Machine-learning estimates, not calculations

Crystal; Functional; Remark; W_sep [J m-2]
Im-3m Nb(111) on P-3m1 Pr2O2Se(01-11); ML-r²SCAN+rVV10; this method failed a lab check: work of separation; 1.83
Fm-3m K2PtCl6(110) on P-3m1 Er2O2Se(0001); ML-r²SCAN+rVV10; -; 0.35
interface between Tl(0001) and Hf-terminated SrHfO3(010); ML-r²SCAN+rVV10; this method failed a lab check: a work of adhesion's change between two substrates; 0.63
Ba(110) on InTaO4(010) (wolframite structure); ML-r²SCAN+rVV10; this method failed a lab check: a work of adhesion's change between two substrates; 2.25
ThIr5(11-21) grown on ErMg(111); ML-r²SCAN+rVV10; -; 4.28
Sb2Te(0001) grown on LiZn(111); ML-r²SCAN+rVV10; -; 1.02
ZrRu(110) grown on Ni(100); ML-r²SCAN+rVV10; -; 4.49
Fd-3m PrPt2(110) on P-43m Cu3NbS4(110); ML-r²SCAN+rVV10; this method failed a lab check: work of separation; 1.79